formula; space group; case; functional; remark; result
MoO(SO4); #2; -; ML-r²SCAN+U; -; spacing of the two lowest conduction bands in the spin channel of the CBM 0.12 eV
Sc4In3Ag5Ge2; #65; -; ML-r²SCAN; -; Fermi velocity v_F (rms) 4.48 ×10⁵ m/s
AgZn2GaGe; P4/nmm; -; ML-r²SCAN; -; elastic modulus c13 59 GPa
RbPtP2; Amm2; -; ML-r²SCAN; -; energy separation between the two highest valence bands 0.738 eV
BeCd2ZnTe4; #62; -; ML-r²SCAN+rVV10; -; lattice vibrational free energy at 200 K -7.5 meV atom⁻¹
Li3MgMn3RuO8; #35; -; ML-r²SCAN+U; -; saturation magnetization 0.004 T
O16H14N8S2; #14; -; ML-r²SCAN+rVV10; -; energy separation between the two lowest conduction bands 0.00 eV
CsGa3S5; #14; -; ML-r²SCAN and r²SCAN+rVV10; -; lattice contribution to the static dielectric constant 4.46
TeCuF6; #2; -; ML-r²SCAN shifted to the HSE06 gap; -; RI (long-wavelength limit) 1.77
Zn2Ni2Ge2B; #12; -; ML-r²SCAN; -; imaginary part of the dielectric constant due to interband transitions at 1.5 eV 26.8
SnSc2Se4; #62; -; ML-r²SCAN with spin–orbit coupling; -; energy separation of the spin-split valence bands 0.00 meV
IrP2O6F2; #2; -; ML-r²SCAN with spin–orbit coupling; -; conduction band spin-splitting energy 0.0 meV
Cd2SnSiP4; #82; -; ML-r²SCAN; -; max. thickness-shear k² 0.4 %
Na2BiSbO6; R3; -; ML-r²SCAN; -; energy separation between the two highest valence bands 0.007 eV
YNpF6; Fm-3m; -; ML-r²SCAN shifted to the HSE06 gap; -; estimated optical absorption onset relative to E_g 0.503 eV
C5H3NiN5Te2; #14; -; ML-r²SCAN+rVV10; -; cohesive energy (E_coh) 4.88 eV atom⁻¹
PbC2SeCl7; #139; -; ML-r²SCAN and r²SCAN+rVV10; -; lattice contribution to the static dielectric constant 8.9
Sr2PtAuZn4; #1; -; ML-r²SCAN; -; Fermi velocity v_F (rms) 5.58 ×10⁵ m/s
BaMg2P2; #164; C-on-P substitution, under the most favorable growth conditions for the defect; ML-r²SCAN+rVV10 with HSE06 band edges; further charges may be stable; formation energy (charge +2, Fermi level at VBM) 2.47 eV
YBiS3; P21/m; -; ML-r²SCAN+rVV10; -; density of states effective mass of holes 1.49 m_e
ScFe3In2; #123; -; ML-r²SCAN; -; magnitude of the spin polarisation of the Fermi-level density of states 23.8 %
ZnGa3As4; #121; -; ML-r²SCAN; -; DOS at E_F 0.328 per eV per atom
YSc3Si3NiPt; #160; -; ML-r²SCAN; -; ħω_p,min 1.68 eV
Y4InRh3; #47; -; ML-r²SCAN; -; speed of sound (longitudinal) 4.30 km/s